Estimated by a model fitted to DFT

Compound, Method, Remark, Result
Ni₃Sn₄(100) [C2/m] on Ir₂P(100) [Fm3̄m], ML-predicted r2SCAN+rVV10, -, work per unit area to separate the interface into two free surfaces 3.91 J/m^2
TmAu(100) [Pm3̄m] on RbGeI₃(100) [Pm3̄m], ML-predicted r2SCAN+rVV10, this method failed a lab check: work of separation, work per unit area to separate the interface into two free surfaces 1.76 J/m^2
orthorhombic perovskite-structured YAlO₃(001)/Sb(0001) interface, ML-predicted r2SCAN+rVV10, this method failed a lab check: a work of adhesion's change between two substrates, reversible work per unit area to separate the interface into two free surfaces 0.43 J/m^2
P6/mmm ZrB2(10-11) on P-4m2 Si3Ge(112) [diamond structure (110)], ML-predicted r2SCAN+rVV10, this method failed a lab check: work of separation, work per unit area to separate the interface into two free surfaces 2.63 J/m^2